A fitted model's guesses for real and hypothetical materials (not calculations)

ML-DFT-r2SCAN gives Ga3Ir on amorphous SiO2 (remark: a learned potential made the glass; this method failed a lab check) an effective work function of 4.10 eV.

ML-DFT-r2SCAN predicts that HfO$_2$ with an Y$_3$Sb metal gate (remark: a learned potential made the glass; this method failed a lab check) has an effective work function of 3.25 eV.

ML-DFT-r2SCAN predicts that ZrO$_2$ with a BaCa metal gate (remark: a learned potential made the glass; this method failed a lab check) has an effective work function of 3.53 eV.

ML-DFT-r2SCAN gives ZrO$_2$ with a largely disordered Zr$_3$Ba metal gate, with 4.5 interfacial O atoms per nm² (remark: a learned potential made the glass; this method failed a lab check) an effective work function of 3.44 eV.